{"formula": "holmium oxysulfate (Ho2O2(SO4))", "sg": "P21/c", "case": "O_Ho center, in the growth that favours it most", "xc": "ML-r2SCAN with HSE06 band edges", "remark": "further charges may be stable", "formation energy (E_F = E_g/2) [eV]": 3.05}
{"formula": "Lu2VCrO6", "sg": "P21/c", "xc": "ML-r2SCAN+U", "B_0 [GPa]": 206}
{"formula": "Al0.9375Ga0.0625As/GaAs0.5P0.5 interface on InP(001)", "xc": "ML-HSE06 with spin–orbit coupling", "remark": "this method failed a lab check", "valence-band edge of Al0.9375Ga0.0625As above that of GaAs0.5P0.5 [eV]": -0.43}
{"formula": "Fm-3m PtSn2(111) on Pnma TiSi(001), fit 4", "xc": "ML-r2SCAN+rVV10", "remark": "this method failed a lab check", "work of separation W_sep [J m⁻²]": 1.67}